compound & functional & remark & result \\
\hline
ZrIr3 on Ge(111) & ML-r²SCAN with HSE06 band edges & this method failed a lab check & electron barrier 0.58 eV \\
amorphous Sb25Ge12Se63 & ML-r²SCAN & a learned potential made the glass & static dielectric constant 16.7 \\
tetragonal Ba$_{3}$In$_{2}$O$_{6}$(001)/cubic K$_{2}$Se(110) stack, coincidence cell 2 & ML-r²SCAN+rVV10 & this method failed a lab check & work of separation 0.48 J/m² \\
P-4m2 AlGaAs2(100) [zincblende (110)] on Fm-3m Mg2Si(111) & ML-r²SCAN+rVV10 with HSE06 band edges & - & valence offset (film less substrate) -0.46 eV \\